TaSbO5 [#2] was studied in ML-r²SCAN and HSE06, where its static k value equals 18.8. Within ML-r2SCAN, lanthanum dioxide carbonate [#15] is found to have a static k value of 15.9. Ti2(CN2)N2 [P-3m1] was studied in ML-r2SCAN, where its static k value equals 36.2. Ba2AsBr [#141] was studied in ML-HSEsol, where its static k value equals 15.6. BaCaPo2B4O12 [#62] was studied in ML-r²SCAN+U and HSE06, where its static k value equals 14.0. Within ML-r2SCAN, BiAlCrO6 (bismuth aluminum chromium oxide) [#102] is found to have a static k value of 24.8. InGaAl2Sb4 (indium gallium aluminum antimonide) [#82] was studied in ML-r²SCAN and r²SCAN+rVV10, where its static k value equals 13.8. Rb2GeF6 [Fdd2] was studied in ML-r2SCAN, where its static k value equals 5.35. Within ML-r²SCAN and HSE06, lithium calcium orthophosphate [#63] is found to have a static k value of 8.4. Within ML-r²SCAN+U and HSE06, Gd2CuMnO6 (gadolinium copper manganese oxide) [#5] is found to have a static k value of 17.4. Y3NTe3 [P21/c] was studied in ML-r²SCAN and r²SCAN+rVV10, where its static k value equals 18.3. Within ML-r²SCAN and r²SCAN+rVV10, Ba3Ca5Te8 [R-3m] is found to have a static k value of 11.7. TmCrO4 (thulium chromium oxide) [#98] was studied in ML-r²SCAN+U and HSE06, where its static k value equals 13.5. Li3Ba3La5O12 [Pm] was studied in ML-HSE06, where its static k value equals 28.7. Within ML-r²SCAN and HSE06, Ba2NbO4 (barium niobium oxide) [#55] is found to have a static k value of 22.4. Within ML-r²SCAN and r²SCAN+rVV10, uranyl dibromide [#166] is found to have a static k value of 9.0.